| Crystal | Symmetry | Functional | Elastic constant (C33) [GPa] |
|---|---|---|---|
| orthorhombic Sr2Rh5B4 | Fmmm | ML-r2SCAN | 340 |
| triclinic ZnAlGaTe3S | P1 | ML-r²SCAN+rVV10 | 65 |
| monoclinic Cd3TeS2 | Cc | ML-r2SCAN | 77 |
| tetragonal SrAg2TiS4 | I-42m | ML-r2SCAN | 59 |
| monoclinic Mg2ZnAl3 | Cm | ML-r2SCAN | 114 |
| rhombohedral BeCN2 | R-3m | ML-r2SCAN | 407 |
| tetragonal La4As3Te | I4/mmm | ML-r²SCAN+rVV10 | 153 |
| tetragonal Li3NbSi4W4 | P4 | ML-r2SCAN | 262 |
| GdScO4 | P2/c | ML-r2SCAN | 255 |
| tetragonal CaC4Ru5 | P4/mmm | ML-r2SCAN | 354 |
| tetragonal NiRh2Sn3 | P4/mmm | ML-r2SCAN | 220 |
| hexagonal Sr2ZnSi3 | P63/mmc | ML-r2SCAN | 102 |
| tetragonal MgRh4Sn6 | I-42m | ML-r2SCAN | 218 |
| Cu2FeBaS4 | I-42m | ML-r²SCAN and PBEsol+U | 75 |
| tetragonal TiAuAl2 | P4/mmm | ML-r2SCAN | 202 |
| triclinic KNp(SO4)2 | P-1 | ML-r2SCAN | 78 |
| monoclinic Sc6CCo2Te3 | C2/m | ML-r2SCAN | 140 |
| monoclinic GdHo2Co3O9 | C2/m | ML-r²SCAN+U | 346 |
| triclinic Mn(SeO4)F | P-1 | ML-r²SCAN+U | 98 |
| Ni2RhZn3 | P4/mmm | ML-r2SCAN | 220 |
| Zn2NiSn3PtO11 | Imma | ML-r2SCAN | 238 |
| hexagonal Sr3Ga5Ni3Pd8 | P-62m | ML-r2SCAN | 155 |
| Y3MgAg4 | P4/mmm | ML-r2SCAN | 94 |
| tetragonal ZrMg5P | P4/mmm | ML-r2SCAN | 102 |